Estimates, from a fitted model

# ML-estimated fusion temperature [K]; ML-estimated volume per atom [Å³]; ML-estimated Debye temperature [K]; ML-estimated bulk modulus [GPa]
As1 Ga5 Se5: 1317 23.9 256 47.5
Cl2 I1 Na1: 449 30.4 137 12.4
Bi1 Hg1 Ti1: 978 23.3 155 60
cesium pertechnetate (CsTcO4): 816 20.6 170 16.9
Eu1 Pd1 (Pm-3m): 1328 24.5 170 57
CsBa3Hf4SeN7: 1968 19.60 261 83
ZnSb2: 810 29.6 233 44.8
Ag2 S6 V3 Zr1: 1487 17.59 290 81
Pt2BiS2I3: 904 28.5 133 29.8
Cl3 I4 K1 Sn1 Zn2: 607 34.4 131 14.3
K3CeI6: 857 45.6 119 11.9
Cd3 Mg10 Te13: 1332 33.0 182 39.1
Al1 Zn1: 747 15.89 351 78
Bi1 Li1 Se2: 1120 24.1 204 40.4
Ca4 H3 La3 O4 Sb2: 1732 18.90 319 64
Cl5 Rb3 Sn1: 731 33.4 152 13.6
Dy3 La1 P3 Sb1: 2310 25.4 302 82
Nd26Ru8Mg9: 977 28.0 181 51
Ge1 O11 Sm1: 620 16.17 275 29.5
Ga9 Lu26 Ru8: 1398 22.5 220 85
F6 K3 Tb1: 1297 18.72 290 34.6
Co3 Mn1 V3: 1500 12.21 441 197
Bi1 Si1: 792 27.8 169 37.9
Ag2HfO3: 1524 14.10 250 118